Estimated by a model fitted to DFT

Q: What does surrogate HSE06 give for Fe on Si's site next to Fe on Si's site in beta-Si3N4 (P63/m) (remark: shallow levels aren't counted)?
A: The transition level above valence band (-2/-3) is 4.59 eV.

Task: estimate the estimated HSE06 result for Mg on Si's site next to interstitial Li in diamond cubic Si (Fd-3m) (remark: shallow levels aren't counted).
Answer: transition level above valence band (0/-1) 0.26 eV

Q: What does estimated HSE06 give for Hf on Ga's site next to Ta on In's site in CuAu-I ordered InGaAs2 (P-4m2) (an ordered alloy) (remark: shallow levels aren't counted)?
A: The transition level above valence band (+3/+2) is 0.08 eV.

Q: What does estimated HSE06 give for the Se$_{\mathrm{O}}$–H$_{\mathrm{i}}$ pair in α-quartz silicon dioxide (P3$_{2}$21) (remark: shallow levels aren't counted)?
A: The transition level above valence band (+2/+1) is 0.22 eV.

Q: What does ML-estimated HSE06 give for the Ca$_{\mathrm{Ga}}$–C$_{\mathrm{i}}$ pair in β-gallium(III) oxide (C2/m) (remark: shallow levels aren't counted)?
A: The transition level above valence band (0/-1) is 3.64 eV.

Task: estimate the ML-estimated HSE06 result for Sn on C's site next to Ti on Si's site in 4H-SiC (P63mc) (remark: shallow levels aren't counted).
Answer: transition level above valence band (+2/+1) 0.37 eV

Q: What does estimated HSE06 give for the Lu$_{\mathrm{Hf}}$–Mg$_{\mathrm{Hf}}$ pair in m-hafnia (remark: shallow levels aren't counted)?
A: The transition level above valence band (-1/-3) is 1.68 eV.

Q: What does ML-predicted HSE06 give for the Zr$_{\mathrm{Al}}$–F$_{\mathrm{i}}$ pair in alpha-aluminum oxide (R-3c) (remark: shallow levels aren't counted)?
A: The transition level above valence band (+2/+1) is 0.24 eV.

Task: estimate the ML-predicted HSE06 result for interstitial C next to interstitial F in wurtzite ZnO (P63mc) (remark: shallow levels aren't counted).
Answer: transition level above valence band (+1/0) 1.82 eV

Task: estimate the ML-predicted HSE06 result for the Cl$_{\mathrm{N}}$–Y$_{\mathrm{Ga}}$ pair in hexagonal gallium(III) nitride (remark: shallow levels aren't counted).
Answer: transition level above valence band (+2/0) 3.04 eV

Q: What does estimated HSE06 give for the P$_{\mathrm{Mo}}$–Cr$_{\mathrm{i}}$ pair in molybdenite (molybdenum disulphide) (P6$_{3}$/mmc) (remark: shallow levels aren't counted)?
A: The transition level above valence band (+1/0) is 1.23 eV.

Task: estimate the ML-predicted HSE06 result for the Mn$_{\mathrm{Hf}}$–Si$_{\mathrm{O}}$ pair in hafnium orthosilicate (I4$_{1}$/amd) (remark: shallow levels aren't counted).
Answer: transition level above valence band (-2/-3) 5.12 eV

Task: estimate the ML-estimated HSE06 result for Mg on Hf's site next to a vacancy of Hf in HfZrO4 (Pc) (an ordered alloy) (remark: shallow levels aren't counted).
Answer: transition level above valence band (-1/-2) 1.54 eV

Task: estimate the ML-estimated HSE06 result for the Sb$_{\mathrm{Sn}}$–Co$_{\mathrm{i}}$ pair in alpha-stannous oxide (P4/nmm) (remark: shallow levels aren't counted).
Answer: transition level above valence band (+3/+2) 0.09 eV

Q: What does ML-estimated HSE06 give for Si on Y's site next to W on Y's site in cubic Y2O3 (Ia-3) (remark: shallow levels aren't counted)?
A: The transition level above valence band (+1/0) is 4.32 eV.

Task: estimate the ML-predicted HSE06 result for the Be$_{\mathrm{Al}}$–Te$_{\mathrm{N}}$ pair in wurtzite aluminum nitride (P6$_{3}$mc) (remark: shallow levels aren't counted).
Answer: transition level above valence band (+3/+2) 0.21 eV